Estimated by a model fitted to DFT

## cubic tetrairon nitride (111) covered by cubic HoTl(111)
ML-r2SCAN+rVV10 results
interface separation energy: 3.34 J m-2

## orthorhombic Ag2BaSnSe4(010) covered by hexagonal chromium aluminum carbide (0001)
ML-r2SCAN+rVV10 results
remark: this method failed a lab check: work of separation
interface separation energy: 2.16 J m-2